This document contains no calculations or measurements, only machine-learned estimates of what each named method would give. Some random noise has been added.

The entry for Al on the Si sublattice at the interface that Si(001) forms with amorphous La2O3 (remark: an idealized interface; a learned potential made the glass) records the ML-r2SCAN segregation energy as about -1.10 eV.
Method: ML-HSE06; property: pair dissociation energy (energy needed to split the neutral pair into isolated neutral defects); structure: interstitial H and the Mn_Ge substitutional defect on neighbouring sites in SiGe; value: about 2.80 eV.
Within the ML-r2SCAN approximation, the interfacial segregation energy (energy at the preferred interface site, taking the semiconductor interior as zero) for an interface between Tl and Si(001) containing the Co_i defect (remark: an idealized interface) takes the value about -1.1 eV.
In the ML-HSE06 description of the defect in Si (Fd-3m) made by adding interstitial vanadium to a vacancy with three As on neighbouring lattice sites, the sequential binding energy (energy with which the preformed neutral cluster holds one further neutral interstitial) is 2.3 eV.
According to ML-HSE06, the association energy (energy released on pairing, with all species neutral) for N occupying one O site paired with one Ag atom in an interstitial position at nearest-neighbour distance in Y2O3 (Ia-3) equals 4.3 eV.
The predicted neutral-state binding energy for Te on the Si sublattice in the first coordination shell of Br occupying one Si site in Si, using ML-HSE06, is 1.9 eV.
Within ML-HSE06, the trap binding energy (last interstitial only, all species neutral, positive if trapped) for an interstitial F atom added to a vacancy with three In on neighbouring lattice sites in Si (Fd-3m) comes to 2.4 eV.
Within the ML-r2SCAN approximation, the separation energy per unit area (after relaxation, impurity kept on the side that minimizes the energy) for Pd(111) on Pt-ended delafossite-type PtCoO2(0001) with Mg at 1/4 monolayer coverage between them (remark: not checked against measurements) takes the value 2.9 J/m².
We report the ML-r2SCAN segregation energy per atom (most stable interface position minus a position inside the semiconductor) for a single Al interstitial placed at the Ru (hcp)-on-Ge(001) interface (remark: an idealized interface) as -2.6 eV.
The ML-HSE06 prediction for the pair stabilization energy (energy saved by combining two neutral defects into a neutral complex) of the nearest-neighbour pair of a single Br atom replacing O and Cr substituting for Ge in rutile GeO2 is 2.94 eV.
ML-HSE06 puts the neutral-state binding energy for an interstitial Nb atom and an extra Pd atom between lattice sites side by side in Si (Fd-3m) at 1.5 eV.
